Machine-learning estimates, not calculations

Q: What does ML-predicted HSE give for the Fe–Sr complex (Fe_i–Sr_Ti) in anatase TiO2?
A: The complex binding energy (E_F at midgap, positive = bound) is 0.56 eV.

Q: What does ML-estimated HSE give for the Li–F complex (Li_Y–F_O) in C-type Y2O3 (remark: shallow levels aren't counted)?
A: The trap level E_t − E_v (+/0) is 0.99 eV.

Task: estimate the ML-predicted HSE result for Mo on Hf's site next to P on Hf's site in monoclinic HfO2 [P21/c] (remark: shallow levels aren't counted).
Answer: trap level E_t − E_v (3−/4−) 5.31 eV

Task: estimate the ML-predicted HSE result for the Se–As complex (Se_N–As_N) in wurtzite AlN (remark: shallow levels aren't counted).
Answer: trap level E_t − E_v (2+/+) 1.07 eV